Machine-learning estimates, not calculations

Crystal, Method, Remark, Result
P63/mmc AlTi4N3(0001) on Fm-3m PaAs(100), ML-estimated r²SCAN+rVV10, -, ideal work of separation (W_sep) 3.21 J m⁻²
Nb3Se4 (10-10)/LiZnN (110) interface, ML-estimated r²SCAN+rVV10, this method failed a lab check: work of separation, ideal work of separation (W_sep) 1.89 J m⁻²
ScB2 (10-11)/BaHBr (001) interface, ML-estimated r²SCAN+rVV10, this method failed a lab check: work of separation, ideal work of separation (W_sep) 0.77 J m⁻²
Sc (0001)–V2C (111) interface, ML-estimated r²SCAN+rVV10, "this method has passed no lab check, and failed one on pairs that react", separation work 3.6 J m⁻²
I-42d CuBS2(101) on C2/m Lu2Si2O7(110), ML-estimated r²SCAN+rVV10, -, ideal work of separation (W_sep) 0.99 J m⁻²
TiTe2 (0001)/cubic ZnS (100) interface, ML-estimated r²SCAN+rVV10, this method failed a lab check: work of separation, ideal work of separation (W_sep) 0.27 J m⁻²
CuAlTe2 (110)/CaO (100) interface, ML-estimated r²SCAN+rVV10, -, ideal work of separation (W_sep) 0.57 J m⁻²
Au (111)/HfSiS (001) interface, ML-estimated r²SCAN+rVV10, -, ideal work of separation (W_sep) 0.77 J m⁻²